# Values estimated by a neural network for possibly hypothetical materials

* Mg3Te2Po (space group Cc), Ag replacing Te: ML-r2SCAN with HSE06 band edges (remark: further charges may be stable) trap level E_t − E_v (−/0) 1.7 eV
* AgGaGeS4 (space group P-3), S vacancy defect: ML-DD-RSH-CAM (remark: further charges may be stable) trap level E_t − E_v (−/0) 2.5 eV
* HgGa2Se4 (space group I-4), Se antisite on the Ga site: ML-HSE06 (remark: further charges may be stable) trap level E_t − E_v (−/0) 1.2 eV
* RbOH (space group P21/m), Be replacing H: ML-r2SCAN with HSE06 band edges (remark: further charges may be stable) trap level E_t − E_v (−/0) 3.8 eV